Surrogate-model predictions

According to estimated HSE06, Sr on Al's site next to interstitial K in theta-Al2O3 [C2/m] has a binding energy of the pair in charge state 0 of 0.8 eV. According to surrogate r2SCAN, interstitial phosphorus diffusion in HfO2 [Pca21] (polar orthorhombic, charge +3) has a migration enthalpy of 1.6 eV. According to ML-predicted HSE06, Ge substituting for Si as a nearest neighbour of Ga substituting for C in 4H-SiC (remark: shallow levels aren't counted) has a ε(+1/0) above the valence band maximum of 0.63 eV. At the ML-predicted HSE06 level, C substituting for O immediately neighbouring the Na_In substitutional defect in c-In2O3 shows an energy released by the reaction C_O(+4) + Na_In(-2) → C_O–Na_In(+2) of 3.82 eV.